Surrogate-model predictions

- P63/mmc PtSn(10-11) on I4/mmm La2O2Te(103): ML-r²SCAN+rVV10 (remark: this method failed a lab check: work of separation) work of separation per unit area 1.25 J/m^2
- ScB2 (10-11) on top of TaB (010): ML-r²SCAN+rVV10 work of separation per unit area 4.57 J/m^2